However they are worded, all statements below give machine-learned estimates of the named method's results, not calculations or measurements. Some random noise has been added.

Method: ML-predicted r2SCAN; property: bulk-to-interface transfer energy (dopant energy at the best interface site minus that in the semiconductor); structure: one S atom in place of a host Si atom at the boundary between Si(110) and a film of Pd (fcc) (remark: an idealized interface); value: about -2.78 eV.
The work of adhesion (energy per area to part the interface into relaxed surfaces, leaving the impurity where the energy is lower) that ML-predicted r2SCAN assigns to a layer of In(101) on a substrate of Mo-ended cubic perovskite-type SrMoO3(001) with an amount of C equivalent to 0.75 ML sandwiched between them (remark: not checked against measurements) is about 0.54 J/m².
Question: For one Cl atom in an interstitial position and Si at a site normally held by Ge on neighbouring sites in germanium, what is the neutral-state binding energy in ML-predicted HSE06? Answer: about -0.02 eV.
Note on HfO2(111) (baddeleyite structure) coated with NiAl(110), with Zr at an areal density of 4.8 nm^-2 at the boundary (remark: this method failed a lab check: a work of adhesion's change between two substrates): interfacial work of separation (both surfaces relaxed, impurity retained by the one that binds it more strongly) with ML-predicted r2SCAN+rVV10 is 1.9 J/m2.
We consider Sr at a site normally held by Ge with one Au atom in an interstitial position as its nearest neighbour in SiGe (F-43m) (remark: all defects neutral), for which the ML-predicted HSE06 pair binding energy is about 2.7 eV.
In the case of C at a site normally held by Si placed at the Cr3Si-on-SiGe(110) interface (remark: an idealized interface), the segregation energy (best interface site versus semiconductor bulk, negative values favour pile-up) from ML-predicted r2SCAN is -1.2 eV.
In the case of the defect in Si made by adding an interstitial Mn atom to a vacancy decorated with three S on adjacent substitutional sites (remark: all defects neutral), the interstitial trapping energy from ML-predicted HSE06 is 1.0 eV.
The ML-predicted r2SCAN dopant segregation energy for an interface between amorphous Ba0.8La0.2O1.1 and Si(001) containing substitutional Mg (remark: an idealized interface; a learned potential made the glass) is -2.6 eV.
For a system consisting of an interface between amorphous Si0.6Ca0.4O1.16N0.29 and SiGe(001) containing the Ni_i defect (remark: an idealized interface; a learned potential made the glass), the ML-predicted r2SCAN segregation energy (energy change on moving the dopant from inside the semiconductor to its most stable interface site) is about 0.0 eV.
Going by ML-predicted HSE06, the pairwise binding energy for a pair of adjacent defects in θ-Al2O3 comprising the Zr_Al substitutional defect and one Pd atom in an interstitial position (remark: all defects neutral) should be about 1.5 eV.
With exchange and correlation described by ML-predicted HSE06, the binding energy (separated minus paired, all defects neutral) for a single Cr interstitial as a nearest neighbour of the P-on-Ge substitution in Ge is about 0.4 eV.
Property: work of separation (relaxed, with the impurity staying on whichever surface gives the lower energy); system: the interface between In(101) and CeO2(111) (fluorite structure) containing B at 6.7 atoms per nm² (remark: this method failed a lab check: a work of adhesion's change between two substrates); ML-predicted r2SCAN+rVV10 value: 0.6 J/m².
